# Values estimated by a neural network for known or invented materials (not calculations)

With ML-r2SCAN, we obtain for the (001) surface of Rb2(ClO2)(ClO3) (space group P21/m) a surface formation energy of 0.14 J m⁻².

Calculations on the (10-10) Ca3NbO5 surface (space group P63/mmc, No. 194) with ML-r2SCAN yield a surface formation energy of 0.84 J m⁻².

With ML-r2SCAN, we obtain for a (100) slab of CaTiO3 (calcium titanium trioxide) (space group Pnma, No. 62) a surface formation energy of 1.20 J m⁻².

With ML-r2SCAN, we obtain for the (10-10) Ti6RuSb2 surface (space group P-62m, No. 189) a surface formation energy of 1.45 J m⁻².